# Values estimated by a neural network for possibly hypothetical materials (not calculations)

Calculations on the (11-3) surface of Al5N6 (C2/m) with ML-DFT-LDA yield an E<sub>surf</sub> of 1.39 J m⁻².
With ML-r²SCAN+rVV10, we obtain for the (001) surface of BeMgS<sub>2</sub> (P-4m2) an E<sub>surf</sub> of 0.90 J m⁻².
With ML-r2SCAN meta-GGA, we obtain for the BBaO4Y(111) surface (C2/m) an E<sub>surf</sub> of 0.67 J m⁻².
Calculations on the (111) surface of Sc2Hf2O7 (Fd-3m) with ML-DFT (PBEsol) yield an E<sub>surf</sub> of 0.92 J m⁻².
Calculations on the (001) surface of CO (Pnma) with ML-r²SCAN+rVV10 yield an E<sub>surf</sub> of 0.07 J m⁻².
Calculations on the (001) surface of SnMgO (P4/mmm) with ML-r2SCAN meta-GGA yield an E<sub>surf</sub> of 0.48 J m⁻².
Calculations on the (10-13) surface of K<sub>6</sub>OSe<sub>2</sub> (P-3m1) with ML-r2SCAN meta-GGA yield an E<sub>surf</sub> of 0.28 J m⁻².
Calculations on the (110) surface of Al<sub>6</sub>ZnSiAs<sub>8</sub> (F-43m) with ML-r2SCAN meta-GGA yield an E<sub>surf</sub> of 0.81 J m⁻².
Calculations on the (130) surface of Pr2HfGaO2N3 (Pnma) with ML-r2SCAN meta-GGA yield an E<sub>surf</sub> of 1.32 J m⁻².
Calculations on the (112) surface of WSi2O7 (P42/mmc) with ML-r²SCAN+rVV10 yield an E<sub>surf</sub> of 1.04 J m⁻².
With ML-r2SCAN meta-GGA, we obtain for the (100) surface of BaRh4Sb2S12 (I4/m) an E<sub>surf</sub> of 0.64 J m⁻².
With ML-r²SCAN+rVV10, we obtain for the (130) surface of Ba<sub>7</sub>ZnI<sub>8</sub>F<sub>56</sub> (C2/m) an E<sub>surf</sub> of 0.29 J m⁻².